Machine-learning estimates, not calculations

compound; symmetry; case; functional; remark; result
bixbyite In2O3; Ia-3; P on O's site next to Si on In's site; surrogate HSE06; shallow levels aren't counted; transition level below conduction band (+4/+2) 0.99 eV
sapphire (alumina); -; Fe(Al)-Be(Al) associate; ML-predicted HSE06; shallow levels aren't counted; transition level below conduction band (+1/0) 7.07 eV